Approximate values from a learned model (not calculations)

ML-optB86b-vdW gives Pt2Br3F5 (P2_1, no. 4) a formation enthalpy of -1.0 eV per atom. ML-r2SCAN+rVV10 with HSE06 band edges gives a Sb_Se center in Na2BiSbSe4 (P2_1/c, no. 14) (in the growth that favours it most) (remark: further charges may be stable) a defect formation energy with E_F halfway between the VBM and CBM of 1.0 eV. ML-r2SCAN with HSE06 band edges predicts that an O_i center in MgAs2O6 (P4_2/mnm, no. 136) (remark: further charges may be stable) has a transition level ε(+/0) measured from the VBM of 0.9 eV. ML-r2SCAN+rVV10 predicts that the YGaI bilayer (remark: this method failed a lab check) has an ideal work of separation of 0.24 J/m^2. ML-HSE06 gives Fe on Cu's site in Cu2BeSiS4 (I-42m) (remark: further charges may be stable) a transition level ε(+/0) measured from the VBM of 1.3 eV. ML-r2SCAN, without spin-orbit coupling, averaged at 300 K, over all directions gives Ba3MgTi3Cd2Te12 (P2_1/m, no. 11) an average hole effective mass of 0.8 mₑ. ML-r2SCAN predicts that Sr4TiVB2SbO12 (P2_1/c, no. 14) has an incompressibility of 129 GPa. ML-r2SCAN+D3 gives Ge0.04Si0.07As0.22Se0.21S0.46 glass (remark: a learned potential made the glass) a formation energy per atom (ΔE_f) of -0.2 eV per atom.